Surrogate-model predictions

At the estimated HSE06 level, the nearest-neighbour pair of N at a site normally held by O and an interstitial Na atom in cubic Sc2O3 shows a binding energy of the pair in charge state +5 of -0.69 eV. At the estimated HSE06 level, a nearest-neighbor pair of Sc in place of one Ti atom and an Al_Ti substitution in rutile TiO2 shows a complex binding energy for total charge -2 of -0.08 eV.